Estimates for ideal, clean interfaces

When SrBi2Ta2O9 (100) [Cmc21] on top of CaO (100) [Fm-3m] is calculated with ML-estimated r2SCAN+rVV10, the W_sep is 1.21 J/m^2.